Machine-learning estimates, not calculations

estimated r²SCAN+rVV10 run on Im-3m Cs(110) on Cmcm SnSe(010) (remark: this method failed a lab check: work of separation) finished: work of separation W_sep = 0.56 J m⁻²
estimated r²SCAN+rVV10 run on CoCr₂O₄(100) on a BiOF(001) substrate finished: work of separation W_sep = 1.04 J m⁻²
estimated r²SCAN+rVV10 run on ScGe₂(001) on a BaAg₂(011) substrate finished: work of separation W_sep = 1.37 J m⁻²
estimated r²SCAN+rVV10 run on Y₄C₅(010) on a HfH₂(112) substrate finished: work of separation W_sep = 3.09 J m⁻²
estimated r²SCAN+rVV10 run on interface between In(101) and corundum-structured Al₂O₃(112̄0) (remark: this method failed a lab check: a work of adhesion's change between two substrates) finished: work of separation W_sep = 0.6 J m⁻²
estimated r²SCAN+rVV10 run on Fm-3m Au(111) on Imm2 Cu2SnTe3(010) finished: work of separation W_sep = 0.92 J m⁻²
estimated r²SCAN+rVV10 run on KI(100) on a monoclinic BiVO₄(010) substrate finished: work of separation W_sep = 0.54 J m⁻²
estimated r²SCAN+rVV10 run on In(101) on an Ag₃Sn(001) substrate finished: work of separation W_sep = 1.2 J m⁻²